Surrogate-model predictions

diamond-cubic germanium, diffusion of the Br<sub>Ge</sub>-V<sub>Ge</sub> complex, charge state -1 by ML-hybrid DFT (HSE06) → migration barrier 1.25 eV
zinc-blende ZnTe, interstitial Sb diffusion, charge state +2 by ML-DFT (r2SCAN) → migration barrier 0.95 eV
4H-silicon carbide, interstitial Mn diffusion, charge state +3 by ML-predicted DFT (r2SCAN) → migration barrier 2.74 eV
rutile titanium dioxide, interstitial F diffusion, charge state +1 by ML-estimated DFT (r2SCAN) → migration barrier 1.58 eV
CdTe (F-43m), Ta migration by the vacancy mechanism, zinc-blende, on Cd's site, paired with a vacancy of Cd, charge +1 by surrogate DFT (r2SCAN) → migration barrier 1.46 eV
MgO (Fm-3m), Pt migration by the interstitial mechanism, rock-salt, charge +2 by ML-predicted DFT (r2SCAN) → migration barrier 1.19 eV
Al2O3 (C2/m), Te migration by the vacancy mechanism, θ-phase, on O's site, paired with a vacancy of O, charge +1 by estimated DFT (r2SCAN) → migration barrier 3.48 eV
CaF2 (Fm-3m), Hf migration by the interstitial mechanism, fluorite-type, charge +4 by ML-predicted DFT (r2SCAN) → migration barrier 2.97 eV
rock-salt tantalum carbide, diffusion of the Pd<sub>Ta</sub>-V<sub>Ta</sub> complex by ML-estimated DFT (r2SCAN) → migration barrier 4.28 eV
ZrO2 (P42/nmc), Ni migration by the interstitial mechanism, tetragonal, charge +2 by surrogate DFT (r2SCAN) → migration barrier 2.28 eV
β-silicon nitride, interstitial C diffusion, charge state 0 by surrogate hybrid DFT (HSE06) → migration barrier 1.2 eV
C (Fd-3m), Pd migration by the interstitial mechanism, diamond-cubic, charge +1 by surrogate DFT (r2SCAN) → migration barrier 0.84 eV
zinc-blende gallium arsenide, interstitial Mn diffusion, charge state 0 by estimated DFT (r2SCAN) → migration barrier 0.41 eV
cuprite cuprous oxide, interstitial S diffusion, charge state -2 by ML-estimated DFT (r2SCAN) → migration barrier 0.39 eV
ZnS (F-43m), Ti migration by the interstitial mechanism, zinc-blende, charge +1 by ML-estimated hybrid DFT (HSE06) → migration barrier 1.4 eV
GaP (F-43m), Sr migration by the interstitial mechanism, zinc-blende, charge +2 by ML-estimated DFT (r2SCAN) → migration barrier 1.45 eV